# Predictions of a model fitted to DFT for possibly hypothetical materials (not simulated directly)

[ML-DFT-r2SCAN] Y3Pt4In2 (311) (C2/m, monoclinic): surface energy = 1.12 J/m²
[ML-r2SCAN with HSE06 band edges] H-terminated diamond(100)/Hf3Rh5 interface (remark: this method failed a lab check): electron barrier = 4.48 eV
[ML-r2SCAN+rVV10 with HSE06 band edges] P21/c MoO2(10-1) on Fm-3m BaS(100), fit 2 (remark: this method failed a lab check): electron barrier = 2.32 eV
[ML-DFT-r2SCAN] amorphous B67Si33 oxynitride with 5% N (remark: a learned potential made the glass): static dielectric constant = 3.64
[ML-DFT-HSE06] BaCoOSe (Cmcm): electronic permittivity = 5.30
[ML-DFT-r2SCAN] W, Al as a dilute alloying solute: heat of solution from its element = 0.02 eV
[ML-DFT-r2SCAN] Au3Ta gate electrode on a-HfO2, interfacial oxygen 7 nm⁻² (remark: a learned potential made the glass): unrelaxed work of separation = 3.42 J/m²
[ML-DFT-r2SCAN] LiNbO3 (Cmcm, orthorhombic): hole mass = 1.90 m_e
[ML-r2SCAN+rVV10 with HSE06 band edges] monolayer BiOCl on Zn(0001) (remark: this method failed a lab check): electron barrier = -0.23 eV
[an ML model of a dielectric-dependent hybrid+SOC] β-In0.25Al0.75GaO3/β-Al0.5In0.25Ga1.25O3 heterojunction on β-Al1.5Ga0.5O3(−201) (remark: this method failed a lab check): hole barrier from the first layer into the second = -0.11 eV
[ML-r2SCAN with HSE06 band edges] BeSiAsP (Cc, monoclinic), Sn-on-Si substitution (remark: further charges may be stable): transition level above valence band (0/-1) = 2.08 eV
[ML-DFT-r2SCAN] Ag2BeSiSe3Te (Pc, monoclinic), neutral vacant Te site, tellurium-rich environment: formation energy = 2.00 eV